These calculated values have been blurred a little, so none is exact

* HfO<sub>2</sub> (Pca2<sub>1</sub>), complex of Hf-site Sr and Hf-site Ti: approximate DFT-HSE06 (-3/-2) level relative to the valence band maximum 4.31 eV
* 4H-SiC (P63mc), Be on Si's site next to F on C's site: approximate DFT-HSE06 association energy (Be<sub>Si</sub>′′ + F<sub>C</sub><sup>•••</sup> -> (Be<sub>Si</sub>-F<sub>C</sub>)<sup>•</sup>, positive means attraction) 4.49 eV